Estimated by a model fitted to DFT

When Fd-3m YNi2(100) on Fm-3m Pb(110) is calculated with ML-predicted r2SCAN+rVV10, the work of interfacial separation is 2.14 J/m2.

When an yttrium phosphide (100)/dirhodium phosphide (110) stack is calculated with ML-predicted r2SCAN+rVV10, the work of interfacial separation is 1.83 J/m2.

When a terbium arsenate (100)/rubidium hexachlorostannate (111) stack is calculated with ML-predicted r2SCAN+rVV10, the work of interfacial separation is 0.49 J/m2.

When Pm-3m YPt3(100) on Fddd TiSi2(001) is calculated with ML-predicted r2SCAN+rVV10, the work of interfacial separation is 4.64 J/m2.

When a Mo3Ge(100)/hafnium carbide (100) stack is calculated with ML-predicted r2SCAN+rVV10, the work of interfacial separation is 2.78 J/m2.

When a zinc diselenide (110)/magnesium fluoride (100) stack is calculated with ML-predicted r2SCAN+rVV10, the work of interfacial separation is 0.28 J/m2.

We ran ML-predicted r2SCAN+rVV10 on a hafnium carbide (100)/CaMg2Bi2(10-11) stack (remark: this method failed a lab check: work of separation) and found that its work of interfacial separation is 0.76 J/m2.

We ran ML-predicted r2SCAN+rVV10 on an iridium(100)/copper dialuminide (101) stack and found that its work of interfacial separation is 5.31 J/m2.